Task: estimate the ML-r²SCAN+rVV10 result for amorphous Lu-doped SiO2 (12 cation % Lu) (remark: a learned potential made the glass).
Answer: dens. 2.9 g/cm^3

Task: estimate the ML-r²SCAN+rVV10 result for a-Sn-Al-Ge-O (cation ratio Sn:Al:Ge = 49:41:10) (remark: a learned potential made the glass).
Answer: dens. 5.3 g/cm^3

Task: estimate the ML-r²SCAN+rVV10 result for a-Ti19.1Y19.1O51.9N9.9 (remark: a learned potential made the glass).
Answer: dens. 4.7 g/cm^3

Task: estimate the ML-r2SCAN result for manganese-aluminum-boron amorphous alloy (66 at.% Mn, 20 at.% Al and 14 at.% B) (remark: a learned potential made the glass).
Answer: dens. 5.2 g/cm^3